Machine-learning estimates, not calculations

Crystal & Space group & System & Functional & Remark & Result \\
\hline
bulk hexagonal BN & - & substitutional O on the N sublattice next to a F atom at an interstitial site & ML-HSE06 & - & Fermi-level-dependent binding energy at the conduction band's bottom 1.67 eV \\
bixbyite In2O3 & - & N interstitial beside a H atom at an interstitial site & surrogate HSE06 & shallow levels aren't counted & +4/+3 level relative to the VBM 0.09 eV \\
rhombohedral LaAlO3 & - & Zn_La substitutional defect next to Lu on the La sublattice & estimated HSE06 & - & binding energy evaluated at mid-gap 0.09 eV \\
WC-type TaN & - & S_Ta–V_Ta complex & ML-estimated r2SCAN & - & rate-limiting migration barrier 3.72 eV \\
BeO & P63mc & hafnium migration by the vacancy mechanism, wurtzite, on Be's site, paired with a vacancy of Be, charge 0 & estimated r2SCAN & - & long-range migration barrier 2.49 eV \\
SiGe, ordered as zinc blende (the real alloy is random) & - & Ga_Si-N_Ge pair & ML-HSE06 & - & binding energy (positive if they attract) (between neutral defects) 1.44 eV \\
Hf0.5Zr0.5O2 in hafnia's polar orthorhombic form, with Hf and Zr in alternate (001) planes & - & Mn substituting for Hf and interstitial N side by side & ML-predicted HSE06 & - & binding energy (attraction positive) for Mn_Hf(-3) + N_i(-1) → Mn_Hf–N_i(-4) -0.11 eV \\
diamond cubic Si & Fd-3m & 1NN complex of the Ag-on-Si substitution with one Cl atom in an interstitial position & ML-predicted HSE06 & shallow levels aren't counted & +1/0 level, VBM-referenced 0.38 eV \\
zinc-blende InP & - & Mg_In-Cl_i complex & ML-HSE06 & shallow levels aren't counted & energy of the 0/-2 transition above the valence band top 1.24 eV \\
La2O3 & P-3m1 & P substituting O and migrating via a O vacancy carrying total charge +1, hexagonal & estimated r2SCAN & - & long-range migration barrier 1.48 eV \\
3C-SiC & - & aluminum on the silicon site paired with substitutional antimony on the carbon sublattice & ML-predicted HSE06 & - & binding energy when E_F lies at the conduction band's bottom 0.61 eV \\
monoclinic ZrO2 & - & complex of F at an O site and Sn replacing a Zr atom & ML-predicted HSE06 & - & binding energy of the +1 complex 0.08 eV \\
α-quartz SiO2 & P3221 & Hf on Si's site next to Re on Si's site & ML-estimated HSE06 & - & binding energy (positive if they attract) (Hf_Si(0) + Re_Si(+2) → Hf_Si–Re_Si(+2)) 0.25 eV \\
zinc-blende GaP & - & complex of Mg on the Ga sublattice and substitutional K on the Ga site at nearest-neighbour separation & ML-predicted HSE06 & - & binding energy (positive if they attract) (K_Ga(0) + Mg_Ga(-1) → K_Ga–Mg_Ga(-1)) 0.3 eV \\
m-HfO2 & - & W substituting for Hf beside a W atom occupying a Hf site & ML-HSE06 & - & binding energy (positive if they attract) (Fermi level at the host's own trapped hole's level) -0.59 eV \\
alpha-Al2O3 & R-3c & first-neighbour pair formed by Ca on the Al sublattice and B at a site normally held by Al & ML-estimated HSE06 & - & binding energy of the neutral pair 1.07 eV \\